Neural-network predictions for real and hypothetical materials (not calculations)

formula	symmetry	theory	remark	result
Ga4Co6Ca	P-6m2	ML-r2SCAN	-	formation energy -0.1 eV/atom
non-crystalline HfAlON (29 at.% Hf, 10.7 at.% Al, 32.5 at.% O and 27.7 at.% N)	-	ML-r2SCAN	a learned potential made the glass	static dielectric constant 21
Er3Si5 on H-terminated diamond(111)	-	ML-r2SCAN	-	interface energy 0.2 J/m²
Ba2Cu3	R-3m	ML-r2SCAN+rVV10	-	plasma frequency 3.4 eV